Machine-learning estimates for materials that may not exist (not calculations).

With ML-DFT-r2SCAN, we obtain for Sr15Ce2Er3Ga8Au18 [#166] (remark: 4f levels left out) an estimated E_gap of 0.00 eV.